Machine-learning estimates, not calculations

We ran ML-estimated r2SCAN+rVV10 on a fcc Co(110)/rhombohedral LaAlO3(01-12) junction (remark: this method failed a lab check: work of separation) and found that its work of separation is 1.4 J m⁻².

When a cubic Fe(110)/pyrite-type PdAs2(100) junction is calculated with ML-estimated r2SCAN+rVV10, the work of separation is 2.8 J m⁻².

When a β′-TaRu(101)/orthorhombic PtGe2(101) junction is calculated with ML-estimated r2SCAN+rVV10, the work of separation is 3.6 J m⁻².

When a tetragonal TiGa3(001)/bcc Cs(100) junction is calculated with ML-estimated r2SCAN+rVV10, the work of separation is 0.6 J m⁻².

We ran ML-estimated r2SCAN+rVV10 on a fcc Ag(110)/rock-salt LiI(100) junction (remark: this method failed a lab check: work of separation) and found that its work of separation is 0.5 J m⁻².

We ran ML-estimated r2SCAN+rVV10 on R-3c GaF3(01-12) on R-3m NaHF2(11-20) and found that its work of separation is 1.2 J m⁻².

We ran ML-estimated r2SCAN+rVV10 on a cubic YB6(110)/cubic CrN(100) junction (remark: this method failed a lab check: work of separation) and found that its work of separation is 2.9 J m⁻².

We ran ML-estimated r2SCAN+rVV10 on In(101) on PdCoO2(01−12) (delafossite structure) (remark: this method has passed no lab check, and failed one on pairs that react) and found that its work of separation is 1.5 J m⁻².